Predictions of a model fitted to DFT for known or invented materials.

tetragonal K₄Sr₇Sn₆Sb₁₀ (P4̄)
functional: ML-HSE06
predicted band gap: 0.97 eV

P2₁/c HfO₂(101̄) with a P6₃/mmc Ti₂AlC(0001) overlayer
functional: ML-r2SCAN+rVV10 with HSE06 band edges
remark: this method failed a lab check
electron barrier: 1.00 eV

rhombohedral As₈S₉ (R3̄m), As and S on each other's sites, charge: 0
functional: ML-r2SCAN+rVV10
energy to exchange two nearby atoms: 1.08 eV

TiVMoNi (F-43m)
functional: ML-r²SCAN
energy of formation: -0.15 eV per atom

F-43m AlAs(110) on R-3 Ba2BiSbO6(10-14)
functional: ML-r2SCAN+rVV10 with HSE06 band edges
valence offset (film less substrate): 1.06 eV

amorphous niobium-silicon-tellurium-selenium (10 at.% Nb, 30 at.% Si, 14 at.% Te and 46 at.% Se)
functional: ML-r2SCAN+rVV10
remark: a learned potential made the glass
Young's modulus: 19.2 GPa

amorphous Ge36In52Te12
functional: ML-r2SCAN+rVV10
remark: a learned potential made the glass
Young's modulus: 47.7 GPa

Sc(0001) on top of BiOCl(001)
functional: ML-r2SCAN+rVV10 with HSE06 band edges
electron barrier: 0.21 eV